Machine-learning estimates, not calculations

SrSe(100) grown on CuAlS₂(110)
functional: ML-r2SCAN+rVV10
W_sep: 0.5 J m-2

Na(110)–V-ended V₃Si(001) interface
functional: ML-r2SCAN+rVV10
remark: this method has passed no lab check, and failed one on pairs that react
W_sep: 1.1 J m-2

I4/mmm NbPd3(001) on Fm-3m Fe3Al(100)
functional: ML-r2SCAN+rVV10
W_sep: 5.3 J m-2

YSi(010) grown on LiGa(110)
functional: ML-r2SCAN+rVV10
W_sep: 1.6 J m-2

TiH₂(101) grown on TlF(001)
functional: ML-r2SCAN+rVV10
remark: this method failed a lab check: work of separation
W_sep: 0.8 J m-2

ThNi₂(10-10) grown on Zr₅Te₄(100)
functional: ML-r2SCAN+rVV10
W_sep: 2.5 J m-2

KI(110) grown on LaOBr(001)
functional: ML-r2SCAN+rVV10
W_sep: 0.2 J m-2

AlInP₂(112) [zincblende (110)] grown on orthorhombic CsPbBr₃(010)
functional: ML-r2SCAN+rVV10
W_sep: 0.7 J m-2

BaBr₂(001) grown on SnWO₄(010)
functional: ML-r2SCAN+rVV10
W_sep: 0.2 J m-2

Ni(001)–PdSi(011) interface
functional: ML-r2SCAN+rVV10
remark: this method has passed no lab check, and failed one on pairs that react
W_sep: 3.7 J m-2

P63/mmc V2AlC(0001) on P3121 GeO2(10-10)
functional: ML-r2SCAN+rVV10
remark: this method failed a lab check: work of separation
W_sep: 4.3 J m-2

P63/mmc Co(10-10) on I4/mmm Ca4Bi2O(001)
functional: ML-r2SCAN+rVV10
remark: this method failed a lab check: work of separation
W_sep: 1.4 J m-2

Fm-3m TiN(100) on P-3m1 ThCu2P2(0001)
functional: ML-r2SCAN+rVV10
remark: this method failed a lab check: work of separation
W_sep: 1.1 J m-2

P63mc CdSe(10-10) on R-3m KLaTe2(10-11)
functional: ML-r2SCAN+rVV10
W_sep: 0.4 J m-2

Nb₃Te(110) grown on TbZn(100)
functional: ML-r2SCAN+rVV10
W_sep: 3.5 J m-2

PtO₂(100) grown on SmSI(0001)
functional: ML-r2SCAN+rVV10
W_sep: 0.4 J m-2

Sr(001)–polar orthorhombic hafnia-structured ZrO₂(210) interface
functional: ML-r2SCAN+rVV10
remark: this method failed a lab check: a work of adhesion's change between two substrates
W_sep: 1.3 J m-2

Ta₅Si₃(110) grown on Sr₂SnS₄(100)
functional: ML-r2SCAN+rVV10
remark: this method failed a lab check: work of separation
W_sep: 2.2 J m-2

I41/a BaWO4(001) on Fm-3m LiCl(100)
functional: ML-r2SCAN+rVV10
W_sep: 0.4 J m-2

LaCu₂(10-11) grown on Ag(110)
functional: ML-r2SCAN+rVV10
W_sep: 2.2 J m-2

CoSn₂(100) grown on Cu₂ZnGeSe₄(101)
functional: ML-r2SCAN+rVV10
remark: this method failed a lab check: work of separation
W_sep: 1.1 J m-2

Rh(111)–tungsten carbide-structured TaN(10−10) interface
functional: ML-r2SCAN+rVV10
remark: this method has passed no lab check, and failed one on pairs that react
W_sep: 2.8 J m-2

TmAu(111) grown on ε-GaSe(0001)
functional: ML-r2SCAN+rVV10
remark: this method failed a lab check: work of separation
W_sep: 1.1 J m-2

fcc Co(100) grown on Zr₃Ge(100)
functional: ML-r2SCAN+rVV10
W_sep: 3.8 J m-2

RbLaS₂(10-14) grown on Te₂SO₇(010)
functional: ML-r2SCAN+rVV10
W_sep: 0.3 J m-2

I4/mmm TiH2(112) on P213 CoSi(100)
functional: ML-r2SCAN+rVV10
W_sep: 2.6 J m-2

tetragonal ZrO₂(101) grown on KSmS₂(0001)
functional: ML-r2SCAN+rVV10
W_sep: 0.3 J m-2

Cu(100) grown on Nb₄AlC₃(0001)
functional: ML-r2SCAN+rVV10
W_sep: 4 J m-2

La(111)–rutile-structured SiO₂(100) interface
functional: ML-r2SCAN+rVV10
remark: this method failed a lab check: a work of adhesion's change between two substrates
W_sep: 0.9 J m-2

Hf₃AlN(001) grown on Pd₅B₂(100)
functional: ML-r2SCAN+rVV10
W_sep: 3.9 J m-2

Im-3m Nb(111) on P-6m2 WN(10-12)
functional: ML-r2SCAN+rVV10
W_sep: 5.1 J m-2

ZrAl₃(001) grown on FeB(210)
functional: ML-r2SCAN+rVV10
W_sep: 3.4 J m-2